# ML estimates for possibly hypothetical materials

[ML-HSE06 on a learned potential's paths] Mg₆Np₂In₃P₉N₂₆ [C2/m, monoclinic], Inᵢ diffusion, ion charge: 2, path: the easiest: migration barrier = 0.93 eV
[ML-r2SCAN] amorphous (SrO)₀.₃₈(SiO₂)₀.₃₂(TiO₂)₀.₃ (remark: a learned potential made the glass): estimated gap with tail states = 3.48 eV
[ML-r2SCAN] Sc₂Ni₃Rh₃Cu₂In₂Sb₃(112̄0) slab [R3m, rhombohedral]: surface energy = 1.25 J/m2
[ML-r2SCAN+rVV10] MgCrO4 [C2/m], (201) surface: surface energy = 0.55 J/m2